Estimates, from a fitted model

Table. ML-estimated energy gap [eV].
K0.06Na0.94AsS2 | 2.31
LiB14Rh | 1.75
Sr2Si5N8 | 4.28
Fd-3m CdCr2Te4 | 0.70
Hg0.4Zn0.6Pt2Se3 | 0.71
GaCrSO6 | 3.42
Ni0.85V1.96Ta0.04S4 | 0.19
Sb2S2.18Se0.82 | 1.45
CdGaAlSe4 | 2.78
CuLa0.51Al0.49Se2 (I-42d, No. 122) | 2.22
Ca2TeNiO6 (C2/m, No. 12) | 3.74
K2Gd1.4Y0.6Sb2Se9 | 1.25
Co3Ba9Sb6TeO29 | 2.58
Na3Sc4NbGe2S12 | 1.92
AlAs0.42P0.58 (F-43m, No. 216) | 2.15
Sr2MgCu2S2O2 | 2.85
I-4 Cu2ZnSnS2.3Se1.7 | 1.26
Ba3PN | 1.10
Li2Ga2SiS6 | 4.07
Zr2Al2O7 | 5.39
Sr3SbBr0.69N0.23O0.06 | 1.17
ZnH8Br0.04O3.96F2 | 6.61
Cs6Si3Te2Pb3O18 | 3.42
EuZn0.04Cd1.96Sb2 | 0.49
K0.57Cs0.43F | 10.13
Ba0.25Te0.5Pb0.75Se0.35S0.15 | 0.80
Ag6GeSe8W | 1.10
Na0.9Zr2Ag0.1As3O12 | 4.65
SrCr2O6.4S0.6 | 2.24
ZrSnZn2Sb4 (I-4, No. 82) | 0.38
Pb3Bi3Sn2S6Cl7 | 1.80
MgSe0.4O0.6 (Fm-3m, No. 225) | 4.77